| Formula | Space group | Method | Universal anisotropy factor AU |
|---|---|---|---|
| Al2AgSrSi | Imm2 | ML-DFT-r2SCAN | 0.143 |
| Pd4CrSc | P6/mmm | ML-DFT-r2SCAN | 0.83 |
| Al12Ti4Ge2O3 | R3 | ML-DFT-r2SCAN | 0.203 |
| MgCa8Au3 | R3m | ML-DFT-r2SCAN | 0.47 |
| CaH2V2O7 | C2/c | ML-DFT-r2SCAN | 1.23 |
| Re5WSc3 | Imma | ML-DFT-r2SCAN | 0.211 |
| Ru3Co2 | I4/mmm | ML-DFT-r2SCAN | 0.54 |
| Bi2Cu2Mn3As3At5O10 | P-1 | ML-DFT-r2SCAN | 1.50 |
| Sc6Po2Te5 | R-3m | ML-DFT-r2SCAN | 0.75 |
| Mg6Sr2Si3 | P-62m | ML-DFT-r2SCAN | 0.069 |
| Sc3TlS5 | Pnma | ML-r²SCAN+rVV10 | 0.45 |
| BiZnCd3 | P21/m | ML-DFT-r2SCAN | 2.14 |
| Y2C2Te | C2/c | ML-DFT-r2SCAN | 0.81 |
| AlZr3C2 | P63/mmc | ML-DFT-r2SCAN | 0.039 |
| AuZn5Ca4Li | Amm2 | ML-DFT-r2SCAN | 0.76 |
| Zr2SrO5 | Pna21 | ML-r²SCAN+rVV10 | 0.32 |
| Au5Mn2Ti | Cm | ML-DFT-r2SCAN | 1.38 |
| TiY3LiB4 | P4/mmm | ML-DFT-r2SCAN | 2.04 |
| ordered Zr0.5Hf0.5Pd2 | F-43m | ML-DFT-r2SCAN | 0.35 |
| AgMgBa3 | Cmcm | ML-DFT-r2SCAN | 0.29 |
| In9MgSc2 | P4/mmm | ML-DFT-r2SCAN | 0.38 |
| GaSnV2O6 | R3 | ML-r²SCAN+U | 0.236 |
| InIr2Pr2 | P4/mbm | ML-DFT-r2SCAN | 0.41 |
| NiRbN2 | P4/mmm | ML-DFT-r2SCAN | 9.3 |